Formula & Space group & Theory & Plasma frequency [eV] \\
\hline
CuRuPd & C2/m & ML-r2SCAN & 4.79 \\